These calculated values have been blurred a little, so none is exact

## Si2N2O in Cmc21, C on N's site next to a vacancy of O
approximate HSE06 results
binding energy (positive if they attract) (C_N(-1) + v_O(-1) → C_N–v_O(-2)): -0.35 eV

## hexagonal La<sub>2</sub>O<sub>3</sub> in P-3m1, No. 164, N-N pair (N<sub>O</sub>–N<sub>O</sub>)
approximate HSE06 results
remark: N_O–N_O(+4) may not be converged; the host may rearrange around N_O(+2); a level of N_O–N_O may be missing
binding energy (positive if they attract) (N_O(+2) + N_O(+2) → N_O–N_O(+4)): 3.83 eV

## c-Si, Ge-Fe pair (Ge<sub>Si</sub>–Fe<sub>i</sub>)
approximate HSE06 results
binding energy (positive if they attract) (Fermi level at mid-gap): 0.04 eV

## Ge-I, N-O pair (N<sub>Ge</sub>–O<sub>i</sub>)
approximate HSE06 results
binding energy (positive if they attract) (N_Ge(0) + O_i(0) → N_Ge–O_i(0)): 0.64 eV

## m-HfO<sub>2</sub>, N-N pair (N<sub>i</sub>–N<sub>i</sub>)
approximate HSE06 results
remark: N_i can rearrange into a lower defect
binding energy (positive if they attract) (N_i(-1) + N_i(0) → N_i–N_i(-1)): 2.39 eV

## wurtzite AlN, Hf-vacancy pair (Hf<sub>Al</sub>–v<sub>N</sub>)
approximate HSE06 results
binding energy (positive if they attract) (Hf_Al(+1) + v_N(+1) → Hf_Al–v_N(+2)): -0.44 eV

## 4H-CSi, Cl-Sc pair (Cl<sub>C</sub>–Sc<sub>Si</sub>)
approximate HSE06 results
binding energy (positive if they attract) (Cl_C(+3) + Sc_Si(-1) → Cl_C–Sc_Si(+2)): 2.52 eV

## HfO<sub>4</sub>Zr in Pc, No. 7, Ga-Y pair (Ga<sub>Hf</sub>–Y<sub>Hf</sub>), modeled as an ordered alloy
approximate HSE06 results
remark: the host may rearrange around Ga_Hf–Y_Hf(+2); the host may rearrange around Ga_Hf(+1); the host may rearrange around Y_Hf(+1)
binding energy (positive if they attract) (Ga_Hf(+1) + Y_Hf(+1) → Ga_Hf–Y_Hf(+2)): 0.72 eV